Formula  Space group  System  Theory  Remark  Result
monoclinic Cr₃SbPd₄Se₁₂  P2₁/m, no. 11  -  ML-r²SCAN+rVV10  -  hydrostatic bulk modulus 59 GPa
rhombohedral BaAg₂As₂  R3, no. 146  -  ML-r²SCAN  -  width of hyperbolic range 0.000 eV
TlSrAsO4  P212121  -  ML-r²SCAN  -  highest longitudinal phonon frequency at gamma 847 cm-1
tetragonal LaMg₉Ti₂  I4₁/amd, no. 141  -  ML-r²SCAN  -  interband ε2 (1 eV) 49.5
tetragonal RbP₄N₇  I4̄2d, no. 122  -  ML-r²SCAN  -  total infrared intensity 17970 km/mol
orthorhombic LaSbS₃  Pna2₁, no. 33  -  ML-r²SCAN+rVV10  -  cohesive energy 4.67 eV/atom
β′-LiNiPO₄  -  -  ML-r²SCAN+U  -  largest spin moment within a sphere 1.72 μB
orthorhombic La₂PdPt₃In₂  Immm, no. 71  -  ML-r²SCAN  -  permittivity at 633 nm (ε1) -1.7
orthorhombic Si₄Bi₃Pb₄S₇  Amm2, no. 38  -  ML-r²SCAN  -  formation energy with spin-orbit coupling -0.42 eV/atom
orthorhombic Li₂Be₂Ni₅Pd₅  Imma, no. 74  -  ML-r²SCAN  -  bulk over shear modulus 2.39
AlN  P63mc  Mg on Al's site  ML-r²SCAN with HSE06 band edges  further charges may be stable  transition level below conduction band (0/-1) 4.74 eV
Ba6YGa(BO3)6  R-3  -  ML-r²SCAN  -  widest phonon gap 240 cm-1